## Fe–Nb–Na–W glass (45 at.% Fe, 31 at.% Nb, 13 at.% Na and 11 at.% W)
ML-r²SCAN results
remark: a learned potential made the glass
formation energy per atom (E_form): 0.4 eV atom⁻¹

## Ti(10-11)/ML MoS2
ML-r2SCAN+rVV10 with HSE06 band edges results
remark: this method failed a lab check
Schottky barrier height for electrons: 1.0 eV

## Au2Pb on GaN(10-10)
ML-r2SCAN with HSE06 band edges results
remark: this method failed a lab check
Schottky barrier height for electrons: 1.2 eV

## ZnWO4(010) (P2/c) covered by CaZn2P2(0001) (P-3m1)
ML-r2SCAN+rVV10 with HSE06 band edges results
VBO (CaZn2P2 relative to ZnWO4): 3.6 eV

## PdNa2F4 (space group P21/c), (111)-oriented surface, from the bulk band edges
ML-HSE results
IP: 7.1 eV

## GaCrV (space group P3m1)
ML-r²SCAN results
B_0: 113 GPa

## Co3Ga2RaTe6F3 (space group Cmmm)
ML-r2SCAN+rVV10 results
plasma energy: 1.1 eV

## GaAs0.125Sb0.875/GaP0.75Sb0.25 (substrate: GaAs(001))
ML-HSE06 + SOC results
remark: this method failed a lab check
VBO (GaAs0.125Sb0.875 relative to GaP0.75Sb0.25): 0.9 eV

## amorphous Zn72Te18Si6In4 oxide
ML-r2SCAN+rVV10 results
remark: a learned potential made the glass
formation energy per atom (E_form): -1.7 eV atom⁻¹

## Cr3Sr4O9 (space group P-4m2)
ML-r2SCAN+U results
effective mass of electrons: 5 mₑ

## NbN(100) (Fm-3m) deposited on GeSb2Te4(0001) (R-3m)
ML-r2SCAN+rVV10 with HSE06 band edges results
remark: this method failed a lab check
Schottky barrier height for electrons: -0.3 eV

## ReCuPd2 (space group P4/mmm), (111)-oriented surface
ML-r²SCAN results
work function: 5.1 eV

## Li2CsBr2Cl (space group Cmcm)
ML-r2SCAN+rVV10 results
predicted electronic band gap: 5.5 eV

## GaIn7P8 (space group F-43m), point defect Cu(In)
ML-HSE results
remark: further charges may be stable
(0/−1) CTL above the VBM: 0.2 eV

## amorphous SiO2/HfO2 with an oxide layer of 50% P and 50% Th
ML-r²SCAN results
remark: a learned potential made the glass; this method failed a lab check; the HfO2 is largely crystalline
ΔV_T: -0.43 V

## Ca2Li6SrS6 (space group P4/mbm)
ML-HSE results
predicted electronic band gap: 3.9 eV

## SnPrNaSe3 (space group P3m1)
ML-r2SCAN+rVV10 results
B_0: 42 GPa

## NaTlIn2Br4 (space group P2/m)
ML-r2SCAN+rVV10 results
hole effective mass m_h*: 0.3 mₑ

## Fe–Co–Ta–B glass (40 at.% Fe, 32 at.% Co, 20 at.% Ta and 8 at.% B)
ML-r²SCAN results
remark: a learned potential made the glass
volumetric mass density: 10.7 g/cm³

## InAs0.25P0.75/In0.5625Al0.4375As on In0.4375Ga0.5625As(001)
ML-HSE06 + SOC results
remark: this method failed a lab check
CBO (In0.5625Al0.4375As relative to InAs0.25P0.75): 0.3 eV

## YLiO2 (space group I41/amd)
ML-GW (G0W0 from r2SCAN) results
predicted electronic band gap: 6.8 eV

## La2(SeO3)3 (lanthanum selenite) (space group Pnma), point defect C(O)
ML-r2SCAN with HSE06 band edges results
remark: further charges may be stable
(0/−1) CTL above the VBM: 3.1 eV

## CuFeTaO4F2 (space group P21)
ML-r2SCAN+U results
effective mass of electrons: 14 mₑ

## Ir(110)/ML MoSe2
ML-r2SCAN+rVV10 results
work per unit area to rigidly separate the interface: 1.6 J m⁻²